Surrogate-model predictions for materials that may not exist:

According to ML-r2SCAN+rVV10, the potassium dysprosium cadmium sulfide KDyCdS3 [P21] (at 300 K) has a four-phonon share of heat-carrying phonon scattering in per cent of 12.
At the ML-r²SCAN level, SrCe2O4 [Fd-3m] (at 300 K) shows a four-phonon share of heat-carrying phonon scattering in per cent of 4.1.
According to ML-r2SCAN+rVV10, Bi2Ag2Cs4P2S13 [P-1] (at 300 K) has a four-phonon share of heat-carrying phonon scattering in per cent of 18.
According to ML-r2SCAN+rVV10, the copper silver gold sulfide Cu2AgAuS2 [Pm] (at 300 K) has a four-phonon share of heat-carrying phonon scattering in per cent of 27.
At the ML-r²SCAN level, CaZn2Al2N4 [Cm] (at 300 K) shows a four-phonon share of heat-carrying phonon scattering in per cent of 7.
At the ML-r2SCAN+U level, Ba2CoP2O8 [P21/c] (at 300 K) shows a four-phonon share of heat-carrying phonon scattering in per cent of 12.
According to ML-r²SCAN, the strontium indium aluminum oxide Sr2InAlO5 [Pbcm] (at 300 K) has a four-phonon share of heat-carrying phonon scattering in per cent of 8.
According to ML-r²SCAN, the cobalt indium oxide CoInO3 [Pna21] (at 300 K) has a four-phonon share of heat-carrying phonon scattering in per cent of 5.4.
At the ML-r2SCAN+rVV10 level, BaPS4 [P-1] (at 300 K) shows a four-phonon share of heat-carrying phonon scattering in per cent of 16.
At the ML-r²SCAN level, Sr3B6C7 [P-1] (at 300 K) shows a four-phonon share of heat-carrying phonon scattering in per cent of 4.7.
At the ML-r²SCAN level, Y2BaSi3O10 [P1] (at 300 K) shows a four-phonon share of heat-carrying phonon scattering in per cent of 7.
According to ML-r2SCAN+rVV10, the indium gallium tin sulfide InGaSn2S5 [Cmc21] (at 300 K) has a four-phonon share of heat-carrying phonon scattering in per cent of 14.